Approximate values from a learned model for possibly hypothetical materials (not calculations):

With ML-DFT-r2SCAN, we obtain for B12H10Cl2N2O4Pu in P1 a r2SCAN gap without the coupling of 0.62 eV.

With ML-DFT-r2SCAN, we obtain for triclinic Ba7Ti3TeP4O25 in No. 2 a r2SCAN gap without the coupling of 2.79 eV.

With ML-DFT-r2SCAN, we obtain for GeF2 in Pbca a r2SCAN gap without the coupling of 4.17 eV.

Calculations on CuMg2InTe4 in I-4 with ML-DFT-r2SCAN yield a r2SCAN gap without the coupling of 1.30 eV.